Machine-learning estimates, not calculations

Formula, Theory, Remark, Work of separation [J/m²]
cubic Pt(100) with a cubic CuS2(110) overlayer, surrogate r2SCAN+rVV10, -, 2.54
hexagonal AlB2(0001) with a hexagonal Lu(0001) overlayer, surrogate r2SCAN+rVV10, -, 4.29
orthorhombic PdP2O6(010) with a cubic TaN(100) overlayer, surrogate r2SCAN+rVV10, this method failed a lab check: work of separation, 1.63
Rh(001) coating on ZrN(001), surrogate r2SCAN+rVV10, "this method has passed no lab check, and failed one on pairs that react", 3.89
rhombohedral InSe(0001) with a cubic LiCl(100) overlayer, surrogate r2SCAN+rVV10, -, 0.24
tetragonal Ba2OTe(001) with a tetragonal Ti5Te4(100) overlayer, surrogate r2SCAN+rVV10, this method failed a lab check: work of separation, 0.2
rhombohedral CdCl2(0001) with a cubic YH2(111) overlayer, surrogate r2SCAN+rVV10, this method failed a lab check: work of separation, 0.61
P-3m1 TiSe2(0001) on Pm-3m NiAl(110), surrogate r2SCAN+rVV10, -, 0.85
cubic BaSnO3(110) with a monoclinic TaSe3(001) overlayer, surrogate r2SCAN+rVV10, this method failed a lab check: work of separation, 0.93
Fm-3m ThN(100) on Fm-3m Rb2PtCl6(100), surrogate r2SCAN+rVV10, this method failed a lab check: work of separation, 0.67
monoclinic HfTe3(001) with a cubic CuAu3(110) overlayer, surrogate r2SCAN+rVV10, -, 1.29
rhombohedral Ti5Al2C3(0001) with a tetragonal CoSn2(100) overlayer, surrogate r2SCAN+rVV10, -, 3.05